Machine-learning estimates, not calculations

Rh(100)/LaCu2(10-11) stack | ML-predicted r²SCAN+rVV10 | work of separation per unit area 4 J/m²
FeAl3Si2(110)/TeO3(0001) stack | ML-predicted r²SCAN+rVV10 (remark: this method failed a lab check: work of separation) | work of separation per unit area 5.5 J/m²
Fm-3m Ag(110) on P6/mmm NbB2(0001) | ML-predicted r²SCAN+rVV10 | work of separation per unit area 3 J/m²
Ti2AlC(0001)/TaAs(101) stack | ML-predicted r²SCAN+rVV10 | work of separation per unit area 4 J/m²
Ama2 Sr2GeSe4(100) on F-43m ScNiSb(110) | ML-predicted r²SCAN+rVV10 | work of separation per unit area 1.4 J/m²
WSi2(101)/As2SO6(001) stack | ML-predicted r²SCAN+rVV10 (remark: this method failed a lab check: work of separation) | work of separation per unit area 0.5 J/m²
ZrPtGe(001)/CuAu3(100) stack | ML-predicted r²SCAN+rVV10 | work of separation per unit area 3.1 J/m²
Ti2AlC(0001)/RbErO2(0001) stack | ML-predicted r²SCAN+rVV10 (remark: this method failed a lab check: work of separation) | work of separation per unit area 0.3 J/m²
KDyS2(10-11)/Sr2NBr(10-11) stack | ML-predicted r²SCAN+rVV10 | work of separation per unit area 0.8 J/m²
YIr2(100)/TiRu(111) stack | ML-predicted r²SCAN+rVV10 | work of separation per unit area 4.1 J/m²
Sr2PdO3(001)/NaLuS2(0001) stack | ML-predicted r²SCAN+rVV10 | work of separation per unit area 0.7 J/m²
Sb(0001)/Ga(100) stack | ML-predicted r²SCAN+rVV10 | work of separation per unit area 0.7 J/m²